ML-HSE06+SOC gives the junction between AlxGa1−xN (x = 0.1875) and InxAl1−xN (x = 0.25) (substrate: InN(0001)) a predicted E_g(second layer) of 2.01 eV. ML-HSE06+SOC gives the junction between ZnxCd1−xSe (x = 0.1875) and In0.1875Al0.8125As0.25Sb0.75 (substrate: InP(001)) a predicted E_g(second layer) of 1.18 eV. ML-HSE06+SOC predicts that InAs/InAs0.125Sb0.875 on GaSb(110) has a predicted E_g(second layer) of 0.103 eV. ML-HSE06+SOC gives the junction between In0.5Al0.5As0.9375P0.0625 and In0.1875Al0.0625Ga0.75As0.5Sb0.5 (substrate: InP(001)) a predicted E_g(second layer) of 0.67 eV. ML-HSE06+SOC predicts that InAs0.9375Sb0.0625/In0.0625Al0.3125Ga0.625P on GaAs(001) has a predicted E_g(second layer) of 1.83 eV. ML-HSE06+SOC predicts that the junction between InxAl1−xAs (x = 0.5625) and CdxMg1−xSe (x = 0.4375) (substrate: InP(001)) has a predicted E_g(second layer) of 2.41 eV. ML-HSE06+SOC gives the junction between Ge1−xSnx (x = 0.0625) and AlxGa1−xP (x = 0.1875) (substrate: Si0.5Ge0.5(001)) a predicted E_g(second layer) of 1.73 eV. ML-HSE06+SOC gives the junction between InxGa1−xAs (x = 0.8125) and Zn0.4375Cd0.5625S0.5625Se0.0625Te0.375 (substrate: GaSb(001)) a predicted E_g(second layer) of 1.38 eV. ML-HSE06+SOC gives the junction between AlAs1−xSbx (x = 0.125) and ZnSe1−xTex (x = 0.1875) (substrate: MgS0.8125Se0.1875(110)) a predicted E_g(second layer) of 2.05 eV. ML-HSE06+SOC gives In0.125Ga0.875As0.1875Sb0.8125/In0.3125Ga0.6875Sb on GaSb(001) a predicted E_g(second layer) of 0.362 eV. ML-HSE06+SOC gives the junction between InxAl1−xSb (x = 0.8125) and AlAs1−xSbx (x = 0.5) (substrate: GaSb(001)) a predicted E_g(second layer) of 1.32 eV. ML-HSE06+SOC gives the junction between InP and In0.9375Ga0.0625As0.5P0.5 (substrate: GaAs(001)) a predicted E_g(second layer) of 0.89 eV. ML-HSE06+SOC gives the junction between In0.3125Ga0.6875As0.375Sb0.625 and InAs1−xSbx (x = 0.125) (substrate: In0.125Al0.875Sb(001)) a predicted E_g(second layer) of 0.096 eV. ML-HSE06+SOC gives In0.3125Al0.6875As/MgSe on GaAs(001) a predicted E_g(second layer) of 3.28 eV. ML-HSE06+SOC gives the junction between AlxGa1−xAs (x = 0.0625) and AlAs1−xPx (x = 0.1875) (substrate: Ge(110)) a predicted E_g(second layer) of 1.99 eV. ML-HSE06+SOC gives the junction between Ge and Al0.25Ga0.75As0.5625Sb0.4375 (substrate: GaAs(001)) a predicted E_g(second layer) of 1.13 eV.